Rough figures, taken from calculations and perturbed at random

When Si on the La site next to a vacancy on the La site in hexagonal La2O3 is calculated with approximate HSE06 (remark: the host may rearrange around Si_La–v_La(-4); Si_La–v_La(-4) may not be converged; Si_La–v_La can rearrange into a lower defect), the -2/-4 level, VBM-referenced is 4.99 eV.
When a hafnium atom occupying an yttrium site in cubic Y2O3 (Ia-3) is calculated with approximate HSE06, the +1/0 charge-state transition energy above the VBM is 5.8 eV.
When the F_O-N_O pair in HfO2 (Pca21) is calculated with approximate HSE06, the +1/0 level relative to the VBM is 1.86 eV.
We ran approximate HSE06 on a nearest-neighbor pair of Si at an Al site and O on the N site in wurtzite AlN and found that its 0/-1 charge-state transition energy above the VBM is 5.64 eV.
We ran approximate HSE06 on a nearest-neighbor pair of S in place of one Si atom and P replacing a Si atom in silicon and found that its ε(+1/0) − E_V is 1.27 eV.
We ran approximate HSE06 on S on C's site next to a vacancy of C in 4H-SiC (P63mc) and found that its transition level above valence band (+1/0) is 2.08 eV.
We ran approximate HSE06 on As at a Si site paired with a vacancy on the Ge site in zinc-blende SiGe (F-43m) (an ordered alloy) (remark: As_Si–v_Ge(0) can rearrange into a lower defect; As_Si–v_Ge(-1) can rearrange into a lower defect) and found that its 0/-1 charge-state transition energy above the VBM is 0.96 eV.
We ran approximate HSE06 on the 1NN complex of Al occupying one Si site with the O monovacancy in hafnon (HfSiO4) and found that its (-1/-2) level measured from the valence band maximum is 7.21 eV.
When N on O's site next to Sn on In's site in InGaZnO4 (P2/m) (an ordered alloy) is calculated with approximate HSE06, the transition level for +1/0 relative to the VBM is 0.73 eV.
We ran approximate HSE06 on the nearest-neighbour configuration of O occupying one N site and C on the B sublattice in cubic BN and found that its +1/0 charge-state transition energy above the VBM is 4.12 eV.
When a nearest-neighbor pair of O substituting for N and a F atom occupying an O site in sinoite (Si2N2O) is calculated with approximate HSE06, the transition level above valence band (+2/0) is 2.64 eV.
We ran approximate HSE06 on a complex of a single O interstitial and interstitial O at nearest-neighbour separation in quartz (SiO2) (P3221) (remark: O_i–O_i(-3) is lower with its parts further apart; O_i–O_i(-3) may not be converged) and found that its -2/-3 ionization level above the VBM is 7.39 eV.
When the Zn_Ga substitutional defect as a nearest neighbour of interstitial F in wurtzite GaN (P63mc) is calculated with approximate HSE06 (remark: Zn_Ga–F_i(+1) can rearrange into a lower defect; Zn_Ga–F_i can rearrange into a lower defect), the +1/0 level relative to the VBM is -0.3 eV.
We ran approximate HSE06 on the Ca_Zr-Sc_Zr pair in monoclinic ZrO2 (remark: the host may rearrange around Ca_Zr–Sc_Zr(0); the host may rearrange around Ca_Zr–Sc_Zr(-1)) and found that its 0/-1 charge-state transition energy above the VBM is 1 eV.
We ran approximate HSE06 on the N_O-Y_Hf pair in HfZrO4 (Pc) (an ordered alloy) and found that its 0/-2 level, VBM-referenced is 2.88 eV.
We ran approximate HSE06 on a nearest-neighbor pair of a Zn_Al substitution and a Ge_Al substitution in alpha-Al2O3 and found that its ε(0/-2) referenced to the valence band edge is 6.17 eV.